SrCu2GeSe4 [P3121], at 300 K | ML-r2SCAN | four phonon percent of heat carrying phonons scattering: 9.7
Cl4CrFS [No. 15], temp. 300 K | ML-r²SCAN+U | four phonon percent of heat carrying phonons scattering: 20.6
ScGdF6 [R-3], at 300 K | ML-r2SCAN | four phonon percent of heat carrying phonons scattering: 32.5
GaN3Ra3 [No. 62], temp. 300 K | ML-r2SCAN | four phonon percent of heat carrying phonons scattering: 10.3
Co3MgTe4 [No. 115], temp. 300 K | ML-r²SCAN+rVV10 | four phonon percent of heat carrying phonons scattering: 17.8
Bi2GaK3 [No. 72], temp. 300 K | ML-r²SCAN+rVV10 | four phonon percent of heat carrying phonons scattering: 10.7
BaHf7MnO24Sr7 [No. 160], temp. 300 K | ML-r²SCAN+U | four phonon percent of heat carrying phonons scattering: 17.3
Ca2CdOSb2Sr [No. 2], temp. 300 K | ML-r²SCAN+rVV10 | four phonon percent of heat carrying phonons scattering: 8.9